Machine-learning estimates, not calculations

At the ML-estimated r2SCAN+rVV10 level, the rhombohedral Sr3V2O8(01-12)/rhombohedral Ba3P2O8(01-15) interface shows a work of separation of 0.92 J m-2. According to ML-estimated r2SCAN+rVV10, the W(110) [Pm-3n]/cubic Ho2O3(110) interface (remark: this method failed a lab check: work of separation) has a work of separation of 2.54 J m-2. At the ML-estimated r2SCAN+rVV10 level, the hexagonal Be(0001)/tetragonal BiOI(001) interface (remark: this method failed a lab check: work of separation) shows a work of separation of 0.17 J m-2. According to ML-estimated r2SCAN+rVV10, the Al3Sc(111)–PbF2(111) interface (remark: this method failed a lab check: a work of adhesion's change between two substrates) has a work of separation of 1 J m-2. According to ML-estimated r2SCAN+rVV10, the tetragonal NbBO4(100)/tetragonal ZnGeAs2(101) interface has a work of separation of 0.77 J m-2. At the ML-estimated r2SCAN+rVV10 level, the Pt3Sn(111)–corundum-structured Al2O3(01−12) interface (remark: this method failed a lab check: a work of adhesion's change between two substrates) shows a work of separation of 1.14 J m-2. At the ML-estimated r2SCAN+rVV10 level, the cubic BaSnO3(110)/tetragonal AlInP2(112) [zincblende (110)] interface shows a work of separation of 1.77 J m-2. According to ML-estimated r2SCAN+rVV10, the orthorhombic BaPbO3(121)/trigonal Ge3N4(10-10) interface has a work of separation of 2 J m-2. According to ML-estimated r2SCAN+rVV10, the orthorhombic CrB(021)/TiO2(110) [P42/mnm] interface (remark: this method failed a lab check: work of separation) has a work of separation of 2.57 J m-2. At the ML-estimated r2SCAN+rVV10 level, the tetragonal AlInAs2(100) [zincblende (110)]/rhombohedral RbLaS2(10-14) interface shows a work of separation of 0.66 J m-2. According to ML-estimated r2SCAN+rVV10, the rhombohedral B13C2(0001)/hexagonal Ru(10-11) interface has a work of separation of 4.92 J m-2. At the ML-estimated r2SCAN+rVV10 level, the hexagonal ThNi2(10-10)/cubic ZrRh3(100) interface shows a work of separation of 5.13 J m-2.